These calculated values have been blurred a little, so none is exact

Q: What does approximate HSE06 hybrid DFT give for a Ca–F defect pair (Ca_Hf–F_i) in m-HfO2 (remark: Ca_Hf–F_i can rearrange into a lower defect; F_i can rearrange into a lower defect)?
A: The association energy ((Ca_Hf-F_i) (q = -3) formed from Ca_Hf (q = -2) + F_i (q = -1), energy released on pairing) is 0.09 eV.

Task: estimate the approximate HSE06 hybrid DFT result for a C–Ge defect pair (CN–GeAl) in wurtzite AlN (P6_3mc).
Answer: association energy ((C_N-Ge_Al) (q = 0) formed from C_N (q = -1) + Ge_Al (q = +1), energy released on pairing) 1.53 eV